Compound, Symmetry, Case, Method, Remark, Result
Zr6CO, P-31c, -, "ML-r2SCAN, quasi-harmonic to first order", -, mean linear thermal expansion coefficient at room temperature from r2SCAN 6.8 ppm/K
Te2SO7, Pmn21, "Se on O's site, in the growth that favours it most", ML-r2SCAN+rVV10 with HSE06 band edges, further charges may be stable, energy of defect formation with the Fermi level at the gap centre 1.55 eV
Sn3Ti9C6O4(10-10) slab, P63mc, -, ML-DFT (r2SCAN), -, work function 3.82 eV
GaAs0.25Sb0.75/In0.5Al0.5As0.625P0.375 on InP(001), -, -, ML-HSE06 + spin-orbit coupling, this method failed a lab check, valence-band edge of the first layer above that of the second layer 1.01 eV
Ga2Ba3As4, C2/c, -, ML-DFT (r2SCAN), -, mean κ_lat at room temperature with no phonon–isotope scattering (r2SCAN phonon BTE) 1.14 W/(m K)
Ba–AlP(110) interface, -, -, ML-DFT (r2SCAN), -, interface energy E_int -1.02 J m⁻²
"rhombohedral YI3(0001)/cubic Si(111) interface, fit 2", -, -, ML-r2SCAN+rVV10 with HSE06 band edges, -, valence-band edge of the film above that of the substrate -1.74 eV
NbTaLiNaO6, P21, -, ML-DFT (r2SCAN), -, B_0 114 GPa